At the ML-HSE06 + spin-orbit coupling level, the interface of In0.5Ga0.5As with In0.4375Ga0.5625As on a (001) InP substrate (remark: this method failed a lab check) shows a valence band discontinuity ΔEv (positive if higher in the first layer) of -0.02 eV.
At the ML-r2SCAN+rVV10 level, Cmc2_1 Si2N2O(110) deposited on Cmce KO(010) (remark: this method failed a lab check) shows an ideal work of separation of 1.55 J/m^2.
According to ML-r2SCAN+rVV10, Ni(111) on La-ended La2SiO5(010) (X1 oxyorthosilicate structure) (remark: this method failed a lab check) has an ideal work of separation of 1.15 J/m^2.
At the ML-HSE06 on a learned potential's paths level, Ba_i migration in As14 Ba11 Mn2 Sn4 [Pbam] (ion charge: 2, path: the easiest) shows a migration barrier of 0.88 eV.
At the ML-r2SCAN and r2SCAN+rVV10 level, Cd3 In4 Se9 [C2] shows an ε(0) of 10.4.
At the ML-DFT-r2SCAN level, Mg1 Y3(031) surface [Pnma] shows a WF of 3.33 eV.
At the ML-r2SCAN+rVV10 with HSE06 band edges level, P-4m2 HgCdTe2(100) [zincblende (110)]/P6_3mc ZnO(10-10), coincidence cell 2 shows a valence band discontinuity ΔEv (positive if higher in the film) of 1.80 eV.
According to ML-DFT-r2SCAN, Li1 Mo3 N2 O2 [C2/c] has a plasma frequency of 2.26 eV.
At the ML-r2SCAN with HSE06's shift level, Hf0.77Mg0.19Zr0.04O0.87N0.63 glass (remark: a learned potential made the glass; this method failed a lab check) shows an estimated Tauc gap of 3.43 eV.
According to ML-DFT-r2SCAN, the a-HfO2/crystalline Mo3ZrN4 interface, with 4.5 O/nm² at the interface (remark: a learned potential made the glass; this method failed a lab check) has an effective workfunction Φ_eff of 4.88 eV.
At the ML-DFT-r2SCAN level, K3HoC2O7 [P4/nmm] (at 300 K) shows an isotope-pure lattice thermal conductivity (LTC) of 1.13 W/m·K.
According to ML-DFT-HSE06, Ca4 O9 Ru2(010) surface [P2_1/c] (from the bulk band edges) has an E_vac − E_VBM of 6.57 eV.